ML-r2SCAN predicts that the (100) facet of monoclinic KCeSiS4 (space group P21/m, monoclinic) has a surface energy per unit area of 0.21 J m⁻².
ML-r2SCAN predicts that the Pt–Sb antisite pair in cubic SbPt3 (space group Pm-3m, cubic) (charge: 0) has a formation energy of a close antisite pair of 1.08 eV.
ML-r²SCAN+rVV10 predicts that the (41-2) surface of MnFe3As4 (space group Pm) has a surface energy per unit area of 1.15 J m⁻².
ML-r2SCAN predicts that orthorhombic Bi2BrHO2 (space group Ibam, orthorhombic) has an effective mass of electrons of 0.42 mₑ.
ML-r²SCAN+rVV10 gives amorphous Si61Zr22B17 oxide (remark: a learned potential made the glass) an energy of formation ΔEf of -3.02 eV atom⁻¹.
ML-r2SCAN predicts that tetragonal Cu16TaP15N32 (space group I-4, tetragonal) has a hole effective mass of 4.3 mₑ.
ML-r²SCAN+rVV10 gives KZrO3F4 (space group C2/c) a hole effective mass of 19.2 mₑ.
ML-r2SCAN gives rhombohedral Pr2Zr3O9 (space group R3m, rhombohedral) a formation energy of -3.70 eV atom⁻¹.